compound	space group	system	theory	remark	result
Ba2Al7Si	P-4m2	(110) surface	ML-DFT-r2SCAN	-	work function 3.44 eV
silver indium sulfide AgIn2S4	Fd-3m	-	ML-DFT-r2SCAN	-	estimated band gap 0.00 eV
niobium ruthenium sulfide NbRuS4	Pm	-	ML-r2SCAN+rVV10	without LO-TO splitting	highest zone-center phonon frequency 425 cm⁻¹
IrCoV8Sr4O24	Fmmm	-	ML-r2SCAN+U	without LO-TO splitting	highest zone-center phonon frequency 926 cm⁻¹
NaCu7Ga8O16	C2/m	(10-1) surface, from the bulk band edges	ML-DFT-HSE06	-	ionization potential 5.36 eV
AgTaO3/SrxPb1−xZrO3 (x = 0.5), coherently strained to (001)-oriented Ba0.5Pb0.5Hf0.25Sn0.75O3	-	-	an ML model of a dielectric-dependent hybrid+SOC	this method failed a lab check	electron barrier from the first layer into the second 1.42 eV
crystalline Ti3ZrN4 on amorphous SiO2	-	-	ML-DFT-r2SCAN	a learned potential made the glass	unrelaxed work of separation 0.94 J/m²
crystalline SbCu deposited on a-ZrO2	-	-	ML-DFT-r2SCAN	a learned potential made the glass; this method failed a lab check	effective work function 4.53 eV
Sr3Mg3Ga8	Immm	-	ML-DFT-r2SCAN	-	plasma frequency 3.57 eV
β-Al1.5In0.5O3/β-Al1.25In0.25Ga0.5O3 on β-Al0.5Ga1.5O3(010)	-	-	an ML model of a dielectric-dependent hybrid+SOC	this method failed a lab check	electron barrier from the first layer into the second -0.04 eV
graphite–monolayer MoTe2 interface	-	-	ML-r2SCAN+rVV10	-	unrelaxed work of separation 0.33 J/m²
Fe6SnIr2 intermetallic	P-6	(12-31) surface	ML-DFT-r2SCAN	-	surface energy 1.86 J/m²
FeGe/InGaAs2 (110) interface	-	-	ML-DFT-r2SCAN	-	interface energy 1.47 J/m²
Pb6Cd3U3Se2S18	C2/m	-	ML-r2SCAN+rVV10	-	shear modulus 17.1 GPa
titanium nitride Ti7N9	C2/m	-	ML-DFT-r2SCAN	-	bulk modulus 238 GPa
a-Ge-Si-O (cation ratio Ge:Si = 54:46)	-	-	ML-DFT-r2SCAN	a learned potential made the glass	formation energy -2.51 eV/atom